Task: estimate the ML-r2SCAN meta-GGA result for SrIr2ZnGa (Imm2).
Answer: interband ε2 (2 eV) 18.6

Task: estimate the ML-r2SCAN meta-GGA result for La2YNi14SbAs4 (P-3m1).
Answer: interband ε2 (2 eV) 15.6

Q: What does ML-r2SCAN meta-GGA give for Y6ZnPt (I4/mmm)?
A: The interband ε2 (2 eV) is 14.2.

Q: What does ML-r2SCAN meta-GGA give for Sc4Zn21Ag6 (F-43m)?
A: The interband ε2 (2 eV) is 25.4.